Surrogate-model predictions

monoclinic HfO2 [P21/c], Cr interstitial and K on the Hf sublattice side by side by ML-estimated HSE06 -> binding energy for all-neutral constituents 6.94 eV
baddeleyite (ZrO2), Cu_i-Fe_i complex by surrogate HSE06 -> binding energy when E_F lies at the conduction band's bottom 0.39 eV
silicon, interstitial Ni next to interstitial O by ML-predicted HSE06 -> binding energy (positive if they attract) (between neutral defects) 0.36 eV
4H-SiC, substitutional In on the C sublattice paired with O substituting for Si by ML-estimated HSE06 -> binding energy for In_C(0) + O_Si(+1) → In_C–O_Si(+1) 3.26 eV